ML estimates for known or invented materials (not first-principles results)

1. LaCo4B4 (P42/nmc, No. 137): ML-r2SCAN meta-GGA (remark: without LO-TO splitting) highest phonon wavenumber at q = 0 (without LO–TO splitting) 757 1/cm
2. Nb2FeSb2PbO12 (Cm): ML-r2SCAN meta-GGA (remark: without LO-TO splitting) highest phonon wavenumber at q = 0 (without LO–TO splitting) 844 1/cm
3. CsYS2 (R-3m, No. 166): ML-r2SCAN+rVV10 (remark: without LO-TO splitting) highest phonon wavenumber at q = 0 (without LO–TO splitting) 286 1/cm
4. As4H10C4S (C2, No. 5): ML-r2SCAN+rVV10 (remark: without LO-TO splitting) highest phonon wavenumber at q = 0 (without LO–TO splitting) 3123 1/cm
5. Mn2LaHfO6 (R3): ML-r2SCAN+U (remark: without LO-TO splitting) highest phonon wavenumber at q = 0 (without LO–TO splitting) 654 1/cm
6. Na2BiPuO6 (R3, No. 146): ML-r2SCAN+U (remark: without LO-TO splitting) highest phonon wavenumber at q = 0 (without LO–TO splitting) 677 1/cm
7. Na5SbS4 (P21/m, No. 11): ML-r2SCAN meta-GGA (remark: without LO-TO splitting) highest phonon wavenumber at q = 0 (without LO–TO splitting) 337 1/cm
8. Rb3GdSi2O7 (P63/mmc, No. 194): ML-r2SCANh (remark: without LO-TO splitting) highest phonon wavenumber at q = 0 (without LO–TO splitting) 1079 1/cm
9. LaGaO3 (lanthanum gallate) (P4/mbm, No. 127): ML-r2SCAN meta-GGA (remark: without LO-TO splitting) highest phonon wavenumber at q = 0 (without LO–TO splitting) 720 1/cm
10. Tl2In4Hg3O12 (P-62m, No. 189): ML-r2SCAN+U (remark: without LO-TO splitting) highest phonon wavenumber at q = 0 (without LO–TO splitting) 613 1/cm
11. Be2Ge2As3P (C2, No. 5): ML-r2SCAN meta-GGA (remark: without LO-TO splitting) highest phonon wavenumber at q = 0 (without LO–TO splitting) 574 1/cm
12. SrCaU2O8 (P2/m): ML-r2SCAN meta-GGA (remark: without LO-TO splitting) highest phonon wavenumber at q = 0 (without LO–TO splitting) 739 1/cm
13. Ca(PF6)F (P-1, No. 2): ML-r2SCAN meta-GGA (remark: without LO-TO splitting) highest phonon wavenumber at q = 0 (without LO–TO splitting) 883 1/cm
14. NiCoF5 (C2/c, No. 15): ML-r2SCAN+U (remark: without LO-TO splitting) highest phonon wavenumber at q = 0 (without LO–TO splitting) 611 1/cm
15. Cu2HgGeTeSe3 (Cm, No. 8): ML-r2SCAN+rVV10 (remark: without LO-TO splitting) highest phonon wavenumber at q = 0 (without LO–TO splitting) 259 1/cm
16. AgAlS2 (silver aluminium sulfide) (R3m, No. 160): ML-r2SCAN+rVV10 (remark: without LO-TO splitting) highest phonon wavenumber at q = 0 (without LO–TO splitting) 448 1/cm
17. ZnPb64 (P-43m, No. 215): ML-r2SCAN meta-GGA (remark: without LO-TO splitting) highest phonon wavenumber at q = 0 (without LO–TO splitting) 118 1/cm
18. Ca2VO4 (Cmce, No. 64): ML-HSE06 hybrid DFT (remark: without LO-TO splitting) highest phonon wavenumber at q = 0 (without LO–TO splitting) 784 1/cm
19. K12Nb3HS14 (Pnma): ML-r2SCAN+rVV10 (remark: without LO-TO splitting) highest phonon wavenumber at q = 0 (without LO–TO splitting) 924 1/cm
20. Tl6As2C3S8 (R3m, No. 160): ML-r2SCAN meta-GGA (remark: without LO-TO splitting) highest phonon wavenumber at q = 0 (without LO–TO splitting) 1047 1/cm
21. Ti4Al7Ni3S9 (F-43m): ML-r2SCAN meta-GGA (remark: without LO-TO splitting) highest phonon wavenumber at q = 0 (without LO–TO splitting) 472 1/cm
22. Sr2CaGa12P30 (I4/mmm, No. 139): ML-r2SCAN meta-GGA (remark: without LO-TO splitting) highest phonon wavenumber at q = 0 (without LO–TO splitting) 472 1/cm
23. MgGa2S2Se2 (C2): ML-r2SCAN+rVV10 (remark: without LO-TO splitting) highest phonon wavenumber at q = 0 (without LO–TO splitting) 366 1/cm
24. GaCrO3 (Cmcm): ML-r2SCAN+U (remark: without LO-TO splitting) highest phonon wavenumber at q = 0 (without LO–TO splitting) 761 1/cm
25. PtOF2 (Cc, No. 9): ML-r2SCAN+rVV10 (remark: without LO-TO splitting) highest phonon wavenumber at q = 0 (without LO–TO splitting) 745 1/cm
26. Sc5ZnFeSe10 (Cm, No. 8): ML-r2SCAN+rVV10 (remark: without LO-TO splitting) highest phonon wavenumber at q = 0 (without LO–TO splitting) 286 1/cm
27. Cu4Ga3O8 (R-3m): ML-r2SCAN+U (remark: without LO-TO splitting) highest phonon wavenumber at q = 0 (without LO–TO splitting) 708 1/cm
28. Be3Zn2Fe23O40 (Cmce, No. 64): ML-r2SCAN+U (remark: without LO-TO splitting) highest phonon wavenumber at q = 0 (without LO–TO splitting) 809 1/cm
29. Ba3As4O (P21/c, No. 14): ML-PBE0 (remark: without LO-TO splitting) highest phonon wavenumber at q = 0 (without LO–TO splitting) 433 1/cm
30. ZnPuTa2O8 (P-421m, No. 113): ML-HSE06 hybrid DFT (remark: without LO-TO splitting) highest phonon wavenumber at q = 0 (without LO–TO splitting) 848 1/cm
31. La2PuCo3O8 (R3m, No. 160): ML-r2SCAN+U (remark: without LO-TO splitting) highest phonon wavenumber at q = 0 (without LO–TO splitting) 614 1/cm
32. Péligot's salt (KCrO3Cl): ML-r2SCAN meta-GGA (remark: without LO-TO splitting) highest phonon wavenumber at q = 0 (without LO–TO splitting) 1030 1/cm